## trigonal SrYSe2 (space group P-3m1), neutral vacancy on the Sr sublattice, Sr-rich
ML-r²SCAN results
formation enthalpy: 1.41 eV

## hexagonal PbTiO3 (space group P63mc), neutral vacancy on the O sublattice, O-rich
ML-r2SCAN+U results
formation enthalpy: 4.91 eV

## Rb8Sn2O7 (space group P21/c), neutral O vacancy, O-rich
ML-r²SCAN results
formation enthalpy: 3.48 eV

## orthorhombic BaInCu9Rh9 (space group Amm2), neutral vacancy on the Cu sublattice, Cu-rich
ML-r²SCAN results
formation enthalpy: 1.01 eV

## cubic Ru2MgIn (space group Fm-3m), neutral vacancy on the Ru sublattice, Ru-rich
ML-r²SCAN results
formation enthalpy: 0.06 eV

## TiNb2C3 (space group Immm), neutral Nb vacancy, Nb-rich
ML-r²SCAN results
formation enthalpy: 5.03 eV

## SrScBi (space group F-43m), neutral Sc vacancy, Sc-rich
ML-r2SCAN+rVV10 results
formation enthalpy: -0.24 eV

## monoclinic Er2ScHfN3 (space group P21/m), neutral vacancy on the N sublattice, N-rich
ML-r²SCAN results
formation enthalpy: 4.62 eV

## orthorhombic CaRhGa2 (space group Pnma), neutral vacancy on the Rh sublattice, Rh-rich
ML-r²SCAN results
formation enthalpy: 2.14 eV

## Ba2GaPbN (space group P21/m), neutral N vacancy, N-rich
ML-r2SCAN+rVV10 results
formation enthalpy: 1.54 eV

## rhombohedral Cs3In(O2)3 (space group R32), neutral vacancy on the O sublattice, O-rich
ML-r²SCAN results
formation enthalpy: 0.28 eV

## triclinic ordered Ti0.875Zr0.125O2 (space group P1), neutral vacancy on the O sublattice, O-rich
ML-r²SCAN results
formation enthalpy: 4.86 eV

## orthorhombic Ba3Co (space group Pnma), neutral vacancy on the Ba sublattice, Ba-rich
ML-r²SCAN results
formation enthalpy: 1.00 eV

## cubic SrMn7Te12 (space group Im-3), neutral vacancy on the Mn sublattice, Mn-rich
ML-r2SCAN+U results
formation enthalpy: 1.79 eV

## orthorhombic Ca3Ag4Te4 (space group Immm), neutral vacancy on the Ca sublattice, Ca-rich
ML-r²SCAN results
formation enthalpy: 2.65 eV

## tetragonal MgGeWO6 (space group P42nm), neutral vacancy on the O sublattice, O-rich
ML-r²SCAN results
formation enthalpy: 4.63 eV

## triclinic RaMg3Cd12FeS15O3 (space group P-1), neutral vacancy on the S sublattice, S-rich
ML-r²SCAN results
formation enthalpy: 1.46 eV

## trigonal YInGeO6 (space group P312), neutral vacancy on the O sublattice, O-rich
ML-r2SCAN+rVV10 results
formation enthalpy: 1.07 eV

## cubic TiCuO3 (space group Pm-3m), neutral vacancy on the O sublattice, O-rich
ML-r²SCAN results
formation enthalpy: 1.87 eV

## tetragonal Ba6CrIr3O14 (space group I41/acd), neutral vacancy on the O sublattice, O-rich
ML-r2SCAN+rVV10 results
formation enthalpy: 3.12 eV

## MgZnTe2 (space group P-4m2), neutral Mg vacancy, Mg-rich
ML-r²SCAN results
formation enthalpy: 4.04 eV

## hexagonal HfC (space group P63/mmc), neutral vacancy on the C sublattice, C-rich
ML-r²SCAN results
formation enthalpy: 1.51 eV

## orthorhombic NaCuTiS3 (space group Pnma), neutral vacancy on the Cu sublattice, Cu-rich
ML-r2SCAN+rVV10 results
formation enthalpy: 0.63 eV

## orthorhombic MnFeGeO4 (space group Pnma), neutral vacancy on the Fe sublattice, Fe-rich
ML-r²SCAN results
formation enthalpy: 1.76 eV